Estimates from a network trained on simulations for real and hypothetical materials (not first-principles results).

With ML-r2SCAN+rVV10, we obtain for Li₂SrPbSe₄ (space group I-42m, tetragonal) a mean electron mass of 0.4 m_e.

With ML-revTPSS, we obtain for Mg15HgC8 (space group F-43m) a predicted band gap of 0.4 eV.

Calculations on GaSi₂Sb (space group I-42d, tetragonal) with ML-r2SCAN+rVV10 yield an energy of formation of 0.0 eV/atom.

With ML-r2SCAN+rVV10, we obtain for ZnPbSiO₅ (space group C2/c, monoclinic) a predicted band gap of 1.7 eV.

With ML-revTPSS, we obtain for CaZr₂MnCo (space group P4/mbm, tetragonal) a predicted band gap of 0.0 eV.

With ML-r2SCAN with HSE06's shift, we obtain for amorphous Ga67Ta33 oxynitride with 19% N (remark: a learned potential made the glass; this method failed a lab check) a predicted Tauc gap of 3.9 eV.

Calculations on the (011) surface of ZnF₂ (space group Pnma, orthorhombic) with ML-r2SCAN+rVV10 yield a surface energy of 0.7 J/m2.

With ML-r2SCAN meta-GGA, we obtain for Ta4Mo3PtC6 (space group P-6m2) an energy of formation of -0.4 eV/atom.

Calculations on calcium molybdate (001) with a silver(001) overlayer with ML-r2SCAN+rVV10 (remark: this method failed a lab check) yield a work of separation of 0.5 J/m².

Calculations on the (21-31) surface of SrGe3Se4 (space group R3m) with ML-r2SCAN meta-GGA yield a surface energy of 0.3 J/m2.

Calculations on a PtSn/InGaP₂(001) Schottky contact with ML-r2SCAN meta-GGA yield an interface energy of 0.8 J/m².

With ML-HSE06 + spin-orbit coupling, we obtain for an InGaAs (In fraction 0.5625)/In₀.₄₃₇₅Al₀.₅Ga₀.₀₆₂₅As₀.₆₈₇₅P₀.₃₁₂₅ heterostructure, (110) orientation, at the in-plane lattice constant of ZnTe (remark: this method failed a lab check) a hole barrier from the first layer into the second of 0.3 eV.

With ML-r2SCAN with hybrid band edges, we obtain for amorphous Al0.8Ba0.2O1.4 on GaAs (remark: a learned potential made the glass; this method failed a lab check) an electron barrier of 2.2 eV.

Calculations on Si₁₇.₅Al₁₄.₇Zr₅.₃B₃.₃O₃₂.₆N₂₆.₇ glass with ML-r2SCAN meta-GGA (remark: a learned potential made the glass) yield a static dielectric constant of 10.

With ML-r2SCAN+rVV10, we obtain for 1L platinum ditelluride/zirconium silicon sulfide a unrelaxed work of separation of 0.3 J/m².

Calculations on the (110) surface of Sr₃Mn₂O₇ (space group Cmc2₁, orthorhombic) (from the bulk band edges) with ML-r2SCAN+U yield an ionization energy of 5.7 eV.